All values below are estimates from a machine-learned model of what the named method would give, not calculations or measurements. Some random noise has been added.

In this work, the relaxed interfacial work of separation for TiAl(101)/tetragonal zirconia-structured HfO2(101) with S at 1/4 monolayer coverage between film and substrate (remark: not checked against measurements) at the ML-estimated r2SCAN meta-GGA level is 0.6 J/m².
For the K(110)/TiC(110) boundary decorated with O at 2.50 monolayer coverage (remark: this method has passed no lab check, and failed one on pairs that react), we find the ML-estimated r2SCAN+rVV10 relaxed separation energy per unit area to be about 1.9 J/m².
For Mo(110) on Sr-ended SrZrO3(101) with 0.22 ML of S where the two meet (remark: not checked against measurements), ML-estimated r2SCAN meta-GGA gives the separation energy per unit area (after relaxation, impurity kept on the side that minimizes the energy) as 0.36 J/m².
The ML-estimated r2SCAN meta-GGA functional places the interfacial work of separation for Pd(111) on IrO2(101) with 4.1e14 atoms/cm² of H where the two meet (remark: not checked against measurements) at 1.7 J/m².
Based on ML-estimated r2SCAN meta-GGA, the relaxed work of separation (impurity left on the energetically preferred surface) for the Ir(001)/LiTaO3(10-10) junction incorporating 7.1 N atoms per square nanometre (remark: not checked against measurements) is estimated at about 0.38 J/m².
Here the interfacial work of separation for Sb(0001) deposited over Zr at an areal density of 5.7 nm^-2 on B-ended ScB2(11-21) (remark: this method has passed no lab check, and failed one on pairs that react) is given by ML-estimated r2SCAN+rVV10 as about 1.8 J/m².
The ML-estimated r2SCAN meta-GGA data give the relaxed film-substrate work of separation for the Pt(001)/GaPO4(01-12) interface after the addition of 3.7e14 O atoms per square centimetre (remark: not checked against measurements) as 0.6 J/m².
ML-estimated r2SCAN meta-GGA puts the separation energy per unit area (after relaxation, impurity kept on the side that minimizes the energy) for a film of Co(0001) on MoSi2(001) with 1.3e15 atoms/cm² of Cl at the interface (remark: not checked against measurements) at 2.3 J/m².
Entry for an overlayer of TiN(001) on WSi2(001) with B at a dose of 7.3e14 cm^-2 at the buried interface (remark: not checked against measurements): ML-estimated r2SCAN meta-GGA relaxed film-substrate work of separation = 1.4 J/m².
For a system consisting of Pt(111) in contact with ZnO(11-20) across an interface containing a sheet density of 1.0e15 H atoms per cm² (remark: not checked against measurements), the ML-estimated r2SCAN meta-GGA work of separation is about 1.3 J/m².
At the ML-estimated r2SCAN meta-GGA level, the relaxed work of separation (cost per unit area of detaching the film, with the impurity on the more favourable face) for an overlayer of TiN(001) on NiGe(210) with 1.1e15 O atoms per square centimetre at the buried interface (remark: not checked against measurements) is about 1.22 J/m².
